Approximate values: calculated results with some random noise added.

Applied to hexagonal ZrB2(11-20) deposited on tetragonal Ag2BaGeS4(100) (remark: this method failed a lab check: work of separation), approximate r²SCAN+rVV10 gives the ideal work of separation as 1.57 J/m2.
With approximate r²SCAN+rVV10, the ideal work of separation for cubic NdTe(100) deposited on TaN(10-10) [P-6m2] is about 1.84 J/m2.
Density functional theory with approximate r²SCAN puts the E(6+/0) - E_VBM for the C–vacancy complex (C_O–V_O) in monoclinic ZrO2 (remark: C_O–v_O(+6) may not be converged) at 1.35 eV.
Our approximate HSE estimate of the binding energy (positive if bound) for neutral defects for interstitial H next to interstitial H in zinc-blende CdTe (F-43m) is about 2.78 eV.
Going by approximate r²SCAN, the E_mig for 3D diffusion for Pd migration by the interstitial mechanism in GaP (F-43m, zinc-blende, charge 0) should be about 0.41 eV.
Approximate r²SCAN interfacial segregation energy relative to bulk GaAs for substitutional Bi on the As site at the In0.25Ga0.75As/GaAs(001) interface (2D concentration of 1.56×10¹⁴ atoms per cm²): about -0.1 eV.
When the Ge–Ti complex (Ge_Si–Ti_Si) in beta-Si3N4 is treated with approximate r²SCAN, the E(d = 3.89 Å) − E(nearest pair) for q = 0 (lowest found) is about 0.04 eV.
The upper-bound migration barrier for 3D percolation that approximate r²SCAN assigns to migration of the La interstitial in zircon-type ZrSiO4 (3+ charge state) (remark: In r2SCAN a form with the displaced host atom further from the guest, or the host further rearranged, lies up to 0.2 eV below the lowest compact form) is about 2.27 eV.
Turning to S substituting for Si on the film side of the interface between Si and amorphous Ti0.50Si0.50 (sample 18, site 2, 4-fold coordinated by Si), the approximate HSE06+SOC energy change on segregation from the bulk amounts to about -1.23 eV.
With exchange and correlation described by approximate HSE06 (Ansatz, unrelaxed), the change in electron Schottky barrier height for Ga for Si in plane 5 (site 1, with 4 Si as neighbours) at a contact of amorphous Ti0.50Si0.50 on Si, sample 1 is about 1.09 eV.
The metastable E_CBM - E(0/-) obtained with approximate HSE for the Al–Y complex (Al_Hf–Y_Zr) in monoclinic ordered Hf0.5Zr0.5O2 (Pc, ordered arrangement of the alloy atoms) (remark: the host may rearrange around Al_Hf–Y_Zr(0)) is 3.69 eV.
The value we adopt for the approximate HSE E(dopant in In0.5Al0.5As) − E(dopant in InP) of the N-for-As or N-for-P substitution at the heterointerface of In0.5Al0.5As on (001)-oriented InP (2D concentration of 1.43×10¹⁴ atoms per cm²) is -0.66 eV.
What does approximate r²SCAN+rVV10 give for the ideal work of separation of hexagonal Ti(10-11) deposited on tetragonal FePt(101)? 4.80 J/m2.
The approximate r²SCAN functional places the E(d = 4.61 Å) − E(nearest pair) for q = -1 (lowest found) for the Li–Mg complex (Li_Zn–Mg_Zn) in monoclinic InGaZnO4 (P2/m, ordered arrangement of the alloy atoms) at 0.1 eV.
The short answer is that the approximate r²SCAN+rVV10 ideal work of separation for tetragonal MgF2(100) deposited on tetragonal LaOBr(001) is about 0.1 J/m2.
Modelling migration of the C_O–V_O pair in zircon-type ZrSiO4 (2- charge state) with approximate r²SCAN, one finds that the maximum saddle-point energy of jumps in which the solute moves is about 3.99 eV.
